Ca2Bi2O2S3 (C2/m)
functional: ML-r2SCAN meta-GGA
ΔH_f: -1.7 eV per atom

BeWO4 (beryllium tungstate) (P2/c)
functional: ML-optB86b-vdW
ΔH_f: -2.5 eV per atom

La2AgAuO2Te2 (P-4m2)
functional: ML-r2SCAN meta-GGA
ΔH_f: -2.1 eV per atom

Sn2ZnF6 (C2/c)
functional: ML-r2SCAN+U
ΔH_f: -2.5 eV per atom

CaSi(BO3)2 (R-3)
functional: ML-r2SCAN meta-GGA
ΔH_f: -2.9 eV per atom

C12H14CaN4O8 (C2/c)
functional: ML-r2SCAN+rVV10
ΔH_f: -0.6 eV per atom

ZnPtAl2 (I4/m)
functional: ML-r2SCAN meta-GGA
ΔH_f: -0.6 eV per atom

TlPaO2Br2 (R3)
functional: ML-r2SCAN+rVV10
ΔH_f: -2.4 eV per atom

LaAgAs2S2O11 (P-1)
functional: ML-r2SCAN meta-GGA
ΔH_f: -1.7 eV per atom

Tl8Ru8N27 (Pm)
functional: ML-r2SCAN meta-GGA
ΔH_f: 0.2 eV per atom

BaCu3Ni4(P2O7)4 (P2)
functional: ML-r2SCAN+U+rVV10
ΔH_f: -2.1 eV per atom

La12MgAl3 (P4/mmm)
functional: ML-r2SCAN meta-GGA
ΔH_f: -0.2 eV per atom